Machine-learning estimates, not calculations

## P213 CoSi(100) on P63/mmc SrAgP(10-12)
ML-estimated r2SCAN+rVV10 results
remark: this method failed a lab check: work of separation
work of separation W_sep: 1.74 J m⁻²

## rhombohedral Ti8C5(01-15) with an orthorhombic Ti3B4(001) overlayer
ML-estimated r2SCAN+rVV10 results
work of separation W_sep: 3.91 J m⁻²

## P6/mmm HfB2(0001) on Fm-3m Th(111)
ML-estimated r2SCAN+rVV10 results
work of separation W_sep: 4.56 J m⁻²

## P63/m Ti3Se4(10-10) on R-3 Mo3Te4(10-11)
ML-estimated r2SCAN+rVV10 results
work of separation W_sep: 1.1 J m⁻²

## monoclinic Te2O5(001) with a TiSi2(001) (Fddd) overlayer
ML-estimated r2SCAN+rVV10 results
remark: this method failed a lab check: work of separation
work of separation W_sep: 2.03 J m⁻²

## cubic RbBr(100) with an orthorhombic GeAsSe(001) overlayer
ML-estimated r2SCAN+rVV10 results
work of separation W_sep: 0.22 J m⁻²

## bcc Mo(110) with an orthorhombic PtSi(101) overlayer
ML-estimated r2SCAN+rVV10 results
work of separation W_sep: 4.01 J m⁻²

## orthorhombic ScAlO3(110) with an orthorhombic TiGe2(001) overlayer
ML-estimated r2SCAN+rVV10 results
remark: this method failed a lab check: work of separation
work of separation W_sep: 1.66 J m⁻²

## R32 Ni3S2(10-11) on Pm-3m TmTl(110)
ML-estimated r2SCAN+rVV10 results
work of separation W_sep: 2.1 J m⁻²

## cubic LaPb3(100) with a tetragonal Ni2B(110) overlayer
ML-estimated r2SCAN+rVV10 results
work of separation W_sep: 2.97 J m⁻²

## fcc Ni(111) with a cubic ErSb(100) overlayer
ML-estimated r2SCAN+rVV10 results
work of separation W_sep: 2.55 J m⁻²

## tetragonal Ti3Ge(101) with a tetragonal Nb5Te4(100) overlayer
ML-estimated r2SCAN+rVV10 results
work of separation W_sep: 1.66 J m⁻²

## hexagonal Re(10-11) with a cubic HfN(100) overlayer
ML-estimated r2SCAN+rVV10 results
work of separation W_sep: 3.52 J m⁻²

## tetragonal Cu2HgGeS4(110) with a tetragonal VNi3(101) overlayer
ML-estimated r2SCAN+rVV10 results
remark: this method failed a lab check: work of separation
work of separation W_sep: 3.27 J m⁻²

## rhombohedral Ti8C5(01-12) with a cubic DyH2(111) overlayer
ML-estimated r2SCAN+rVV10 results
work of separation W_sep: 2.09 J m⁻²

## Fm-3m SnTe(100) on P-3m1 MgBr2(0001)
ML-estimated r2SCAN+rVV10 results
work of separation W_sep: 0.21 J m⁻²

## tetragonal TaAs(001) with an orthorhombic Fe3C(110) overlayer
ML-estimated r2SCAN+rVV10 results
work of separation W_sep: 4.34 J m⁻²

## orthorhombic Pt3Ge2(001) with a hexagonal Sr(0001) overlayer
ML-estimated r2SCAN+rVV10 results
work of separation W_sep: 2.29 J m⁻²

## P-3m1 Ni2In3(01-11) on I4/m Ta4N5(001)
ML-estimated r2SCAN+rVV10 results
work of separation W_sep: 1.98 J m⁻²

## zircon-type HfSiO4(101) with a rutile CoF2(100) overlayer
ML-estimated r2SCAN+rVV10 results
work of separation W_sep: 1.58 J m⁻²

## rhombohedral Bi2Se3(0001) with a hexagonal AlB2(0001) overlayer
ML-estimated r2SCAN+rVV10 results
remark: this method failed a lab check: work of separation
work of separation W_sep: 0.98 J m⁻²

## P63/mmc Re(0001) on F-43m BeS(100)
ML-estimated r2SCAN+rVV10 results
remark: this method failed a lab check: work of separation
work of separation W_sep: 1.99 J m⁻²

## palmierite-type Ba3P2O8(0001) with a hexagonal Pm(0001) overlayer
ML-estimated r2SCAN+rVV10 results
remark: this method failed a lab check: work of separation
work of separation W_sep: 0.71 J m⁻²

## tetragonal FePt(100) with a CsCl-type NdCd(110) overlayer
ML-estimated r2SCAN+rVV10 results
work of separation W_sep: 3.78 J m⁻²

## P-6m2 NbN(10-10) on R-3m Ca2AsI(10-14)
ML-estimated r2SCAN+rVV10 results
remark: this method failed a lab check: work of separation
work of separation W_sep: 0.92 J m⁻²

## tetragonal ZnF2(110) with a cubic GaAs(110) overlayer
ML-estimated r2SCAN+rVV10 results
work of separation W_sep: 0.4 J m⁻²

## chalcopyrite CaGeN2(001) with a hcp Er(10-10) overlayer
ML-estimated r2SCAN+rVV10 results
remark: this method failed a lab check: work of separation
work of separation W_sep: 3.2 J m⁻²

## cubic TiIr3(110) with a hexagonal LaGa2(10-12) overlayer
ML-estimated r2SCAN+rVV10 results
work of separation W_sep: 3.74 J m⁻²

## tetragonal BaNb7O9(001) with a fcc Ac(100) overlayer
ML-estimated r2SCAN+rVV10 results
work of separation W_sep: 2.58 J m⁻²

## Li(110) on CeO2(111) (fluorite structure)
ML-estimated r2SCAN+rVV10 results
remark: this method failed a lab check: a work of adhesion's change between two substrates
work of separation W_sep: 2.08 J m⁻²

## tetragonal BaS3(001) with a cubic KBr(100) overlayer
ML-estimated r2SCAN+rVV10 results
work of separation W_sep: 0.21 J m⁻²

## rhombohedral BiI3(0001) with a fcc Pt(111) overlayer
ML-estimated r2SCAN+rVV10 results
remark: this method failed a lab check: work of separation
work of separation W_sep: 0.83 J m⁻²